In₀.₀₆₂₅Al₀.₉₃₇₅Sb₀.₆₈₇₅P₀.₃₁₂₅/In₀.₀₆₂₅Al₀.₉₃₇₅As heterojunction (substrate: In₀.₂₅Al₀.₇₅As(001)) by ML-HSE06 with spin–orbit coupling (remark: this method failed a lab check) => conduction band lineup (In₀.₀₆₂₅Al₀.₉₃₇₅As measured from In₀.₀₆₂₅Al₀.₉₃₇₅Sb₀.₆₈₇₅P₀.₃₁₂₅) -0.05 eV
In₀.₆₈₇₅Ga₀.₃₁₂₅As/In₀.₅₆₂₅Al₀.₄₃₇₅As heterojunction (substrate: In₀.₇₅Al₀.₂₅As(001)) by ML-HSE06 with spin–orbit coupling (remark: this method failed a lab check) => conduction band lineup (In₀.₅₆₂₅Al₀.₄₃₇₅As measured from In₀.₆₈₇₅Ga₀.₃₁₂₅As) 0.54 eV
In₀.₇₅Al₀.₂₅As/In₀.₇₅Ga₀.₂₅P₀.₃₇₅Sb₀.₆₂₅ heterojunction (substrate: GaSb(001)) by ML-HSE06 with spin–orbit coupling (remark: this method failed a lab check) => conduction band lineup (In₀.₇₅Ga₀.₂₅P₀.₃₇₅Sb₀.₆₂₅ measured from In₀.₇₅Al₀.₂₅As) 0.20 eV
In0.875Al0.125As0.0625P0.9375/In0.4375Ga0.5625As on InP(001) by ML-HSE06 with spin–orbit coupling (remark: this method failed a lab check) => conduction band lineup (In₀.₄₃₇₅Ga₀.₅₆₂₅As measured from In₀.₈₇₅Al₀.₁₂₅As₀.₀₆₂₅P₀.₉₃₇₅) -0.43 eV
aluminum antimonide/In₀.₁₂₅Al₀.₅₆₂₅Ga₀.₃₁₂₅As₀.₃₇₅Sb₀.₆₂₅ heterojunction (substrate: GaSb(001)) by ML-HSE06 with spin–orbit coupling (remark: this method failed a lab check) => conduction band lineup (In₀.₁₂₅Al₀.₅₆₂₅Ga₀.₃₁₂₅As₀.₃₇₅Sb₀.₆₂₅ measured from AlSb) -0.32 eV
Hg0.25Cd0.75S0.8125Se0.1875/AlAs0.6875P0.3125 on InAs(001) by ML-HSE06 with spin–orbit coupling (remark: this method failed a lab check) => conduction band lineup (AlAs₀.₆₈₇₅P₀.₃₁₂₅ measured from Hg₀.₂₅Cd₀.₇₅S₀.₈₁₂₅Se₀.₁₈₇₅) 0.70 eV
In₀.₄₃₇₅Ga₀.₅₆₂₅As/Al₀.₄₃₇₅Ga₀.₅₆₂₅As₀.₂₅Sb₀.₇₅ heterojunction (substrate: AlAs₀.₁₂₅Sb₀.₈₇₅(001)) by ML-HSE06 with spin–orbit coupling (remark: this method failed a lab check) => conduction band lineup (Al₀.₄₃₇₅Ga₀.₅₆₂₅As₀.₂₅Sb₀.₇₅ measured from In₀.₄₃₇₅Ga₀.₅₆₂₅As) 0.98 eV
In₀.₁₂₅Ga₀.₈₇₅P/aluminum phosphide heterojunction (substrate: GaP(001)) by ML-HSE06 with spin–orbit coupling (remark: this method failed a lab check) => conduction band lineup (AlP measured from In₀.₁₂₅Ga₀.₈₇₅P) -0.58 eV
AlP₀.₆₂₅Sb₀.₃₇₅/GaAs₀.₅P₀.₅ heterojunction (substrate: Si₀.₂₅Ge₀.₇₅(001)) by ML-HSE06 with spin–orbit coupling (remark: this method failed a lab check) => conduction band lineup (GaAs₀.₅P₀.₅ measured from AlP₀.₆₂₅Sb₀.₃₇₅) 0.34 eV
In₀.₈₁₂₅Ga₀.₁₈₇₅As/InP₀.₈₇₅Sb₀.₁₂₅ heterojunction (substrate: Al₀.₆₈₇₅Ga₀.₃₁₂₅P(001)) by ML-HSE06 with spin–orbit coupling (remark: this method failed a lab check) => conduction band lineup (InP₀.₈₇₅Sb₀.₁₂₅ measured from In₀.₈₁₂₅Ga₀.₁₈₇₅As) 0.16 eV
Si₀.₅₆₂₅Ge₀.₄₃₇₅/In₀.₄₃₇₅Al₀.₁₂₅Ga₀.₄₃₇₅P heterojunction (substrate: Si₀.₃₇₅Ge₀.₆₂₅(001)) by ML-HSE06 with spin–orbit coupling (remark: this method failed a lab check) => conduction band lineup (In₀.₄₃₇₅Al₀.₁₂₅Ga₀.₄₃₇₅P measured from Si₀.₅₆₂₅Ge₀.₄₃₇₅) 0.42 eV
In₀.₅Ga₀.₅As/In₀.₉₃₇₅Al₀.₀₆₂₅As₀.₅P₀.₅ heterojunction (substrate: In₀.₇₅Al₀.₂₅As(001)) by ML-HSE06 with spin–orbit coupling (remark: this method failed a lab check) => conduction band lineup (In₀.₉₃₇₅Al₀.₀₆₂₅As₀.₅P₀.₅ measured from In₀.₅Ga₀.₅As) 0.19 eV
In0.5Ga0.5As/In0.9375Ga0.0625P on InAs(001) by ML-HSE06 with spin–orbit coupling (remark: this method failed a lab check) => conduction band lineup (In₀.₉₃₇₅Ga₀.₀₆₂₅P measured from In₀.₅Ga₀.₅As) 0.37 eV
In₀.₁₈₇₅Al₀.₁₈₇₅Ga₀.₆₂₅N/In₀.₃₁₂₅Al₀.₆₈₇₅N heterojunction (substrate: In₀.₀₆₂₅Al₀.₉₃₇₅N(0001)) by ML-HSE06 with spin–orbit coupling (remark: this method failed a lab check) => conduction band lineup (In₀.₃₁₂₅Al₀.₆₈₇₅N measured from In₀.₁₈₇₅Al₀.₁₈₇₅Ga₀.₆₂₅N) 0.07 eV
In₀.₁₈₇₅Al₀.₆₂₅Ga₀.₁₈₇₅As/In₀.₅₆₂₅Al₀.₄₃₇₅P heterojunction (substrate: GaAs₀.₅P₀.₅(001)) by ML-HSE06 with spin–orbit coupling (remark: this method failed a lab check) => conduction band lineup (In₀.₅₆₂₅Al₀.₄₃₇₅P measured from In₀.₁₈₇₅Al₀.₆₂₅Ga₀.₁₈₇₅As) -0.07 eV
Si₀.₂₁₈₇₅Ge₀.₇₈₁₂₅/Si₀.₅₃₁₂₅Ge₀.₄₆₈₇₅ heterojunction (substrate: Ge(110)) by ML-HSE06 with spin–orbit coupling (remark: this method failed a lab check) => conduction band lineup (Si₀.₅₃₁₂₅Ge₀.₄₆₈₇₅ measured from Si₀.₂₁₈₇₅Ge₀.₇₈₁₂₅) -0.16 eV